## AgAsS (Pnma, orthorhombic), 300 K
ML-r²SCAN+rVV10 results
isotope-pure lattice thermal conductivity (LTC): 0.96 W/m-K

## CaGa2Te4 (I-4, tetragonal), 300 K
ML-r²SCAN+rVV10 results
isotope-pure lattice thermal conductivity (LTC): 0.67 W/m-K

## BaMg2O3 (P-3m1)
ML-r2SCAN results
direction-averaged phonon thermal conductivity of the isotopically pure crystal at 300 K from the Boltzmann transport equation with r2SCAN: 3.5 W/m-K

## LiF (Fm-3m), at 300 K
ML-r2SCAN results
isotope-pure lattice thermal conductivity (LTC): 15.0 W/m-K

## Sc2SnSe4 (C2/m, monoclinic), temperature: 300
ML-r2SCAN results
direction-averaged phonon thermal conductivity of the isotopically pure crystal at 300 K from the Boltzmann transport equation with r2SCAN: 1.32 W/m-K

## NaNiF5 (P212121), temperature: 300
ML-r2SCAN results
direction-averaged phonon thermal conductivity of the isotopically pure crystal at 300 K from the Boltzmann transport equation with r2SCAN: 1.13 W/m-K

## ScZrSbO6 (P21/c), at 300 K
ML-r2SCAN results
isotope-pure lattice thermal conductivity (LTC): 7.7 W/m-K

## Sr3CaGa2Sb2S10 (P2_1/c, monoclinic), 300 K
ML-r²SCAN+rVV10 results
isotope-pure lattice thermal conductivity (LTC): 1.08 W/m-K

## LaInS3 (Pnma, orthorhombic), 300 K
ML-r²SCAN+rVV10 results
isotope-pure lattice thermal conductivity (LTC): 2.07 W/m-K

## CuAlAs2Te6 (R3, rhombohedral), 300 K
ML-r²SCAN+rVV10 results
isotope-pure lattice thermal conductivity (LTC): 1.20 W/m-K

## La2MgO4 (Fd-3m, cubic)
ML-r2SCAN results
direction-averaged phonon thermal conductivity of the isotopically pure crystal at 300 K from the Boltzmann transport equation with r2SCAN: 4.7 W/m-K

## RbGaTe2 (I4/mcm), temperature: 300
ML-r2SCAN results
direction-averaged phonon thermal conductivity of the isotopically pure crystal at 300 K from the Boltzmann transport equation with r2SCAN: 1.62 W/m-K

## La4MnOS6 (P6_3mc, hexagonal), 300 K
ML-r2SCAN results
isotope-pure lattice thermal conductivity (LTC): 0.68 W/m-K

## Eu2In3SnI12 (P1, triclinic), 300 K
ML-r2SCAN results
isotope-pure lattice thermal conductivity (LTC): 0.240 W/m-K

## ScB3S6 (P321, trigonal), 300 K
ML-r²SCAN+rVV10 results
isotope-pure lattice thermal conductivity (LTC): 4.9 W/m-K

## Li4Ta2O7 (P-1, triclinic), 300 K
ML-r2SCAN results
isotope-pure lattice thermal conductivity (LTC): 3.3 W/m-K

## Sc3FeO6 (Cmc2_1, orthorhombic), 300 K
ML-r²SCAN+U results
isotope-pure lattice thermal conductivity (LTC): 4.3 W/m-K

## Ca4As2Te (I-42d), at 300 K
ML-r²SCAN+rVV10 results
isotope-pure lattice thermal conductivity (LTC): 1.87 W/m-K

## MoSi31 (Cm, monoclinic), 300 K
ML-r2SCAN results
isotope-pure lattice thermal conductivity (LTC): 27.1 W/m-K

## SrLa2Al2O7 (R32), at 300 K
ML-r2SCAN results
isotope-pure lattice thermal conductivity (LTC): 2.35 W/m-K

## Cs2FeB2Se2O9 (C2/c), at 300 K
ML-r²SCAN+rVV10 results
isotope-pure lattice thermal conductivity (LTC): 1.11 W/m-K

## MgNb4CdO12 (P-1, triclinic), 300 K
ML-r2SCAN results
isotope-pure lattice thermal conductivity (LTC): 2.78 W/m-K

## Cs5Al2Sn3Ge2Pd3 (Pnma), temperature: 300
ML-r2SCAN results
direction-averaged phonon thermal conductivity of the isotopically pure crystal at 300 K from the Boltzmann transport equation with r2SCAN: 0.35 W/m-K

## Cs2FeO4 (Pnma, orthorhombic), 300 K
ML-r2SCAN results
isotope-pure lattice thermal conductivity (LTC): 0.61 W/m-K

## cubic NaMgH3, 300 K
ML-r2SCAN results
isotope-pure lattice thermal conductivity (LTC): 9.9 W/m-K

## Y2Te3 (Cc, monoclinic)
ML-r2SCAN results
direction-averaged phonon thermal conductivity of the isotopically pure crystal at 300 K from the Boltzmann transport equation with r2SCAN: 1.52 W/m-K

## Rb2GdScO4 (P2/c, monoclinic), 300 K
ML-r2SCAN results
isotope-pure lattice thermal conductivity (LTC): 4.4 W/m-K

## Mg3Be9AgRhSe14 (P-1, triclinic), temperature: 300
ML-r2SCAN results
direction-averaged phonon thermal conductivity of the isotopically pure crystal at 300 K from the Boltzmann transport equation with r2SCAN: 3.5 W/m-K

## La2YAsP2O12 (Cmcm), at 300 K
ML-r2SCAN results
isotope-pure lattice thermal conductivity (LTC): 3.06 W/m-K

## Sr2NbWN5 (Cmc2_1, orthorhombic), 300 K
ML-r2SCAN results
isotope-pure lattice thermal conductivity (LTC): 4.3 W/m-K

## ZrGeMoO6 (P-31c, trigonal), 300 K
ML-r²SCAN+U results
isotope-pure lattice thermal conductivity (LTC): 8.5 W/m-K

## Ba4TaAl9V4O30 (Cmmm), at 300 K
ML-r2SCAN results
isotope-pure lattice thermal conductivity (LTC): 2.86 W/m-K